Machine-learning estimates, not calculations

1. tetragonal ZnGeP2(110) with a cubic ZnS(110) overlayer: ML-predicted r2SCAN+rVV10 work per unit area to separate the interface into two free surfaces 1.55 J/m^2